Estimates, from a fitted model

Columns: ML-estimated energy of formation [eV atom⁻¹]; ML-estimated Young's modulus [gigapascals]; ML-estimated thermal conductivity [W/m·K]; ML-estimated average volume per atom [Å³]; ML-estimated bulk modulus [GPa]
Ni2F5 | -2.03 90 5.4 11.24 64
La4Gd3 | -0.05 42 7.0 35.4 30.3
Cs6Ir4Br21 | -1.10 15 0.61 33.1 12.4
AgGeNO | -0.56 80 3.38 14.27 71
Li2Rb2I2O7 | -1.35 31 0.81 18.29 23.8
Tl3AsSe4 | -0.26 17 0.340 29.2 20.2
Sn3Nb5 | -0.27 170 7.4 19.17 150
Co3KF7 | -2.49 79 2.46 12.90 71
Cu12Sb4Te13 | -0.15 36 1.31 24.5 36.1
Ti0.99Si0.01N | -1.77 460 57 9.60 306
Mn3AsRh7 | -0.31 240 16.7 13.87 189
DySbO4 | -2.69 180 5.6 12.74 162
LiSb | -0.44 37 6.8 22.5 28.8
Mo2GdSr2AsO12 | -2.63 90 2.01 13.80 90
Ta4AlS8 | -1.22 130 2.76 18.52 112
Te51Se14 | -0.03 39 1.22 31.6 20.8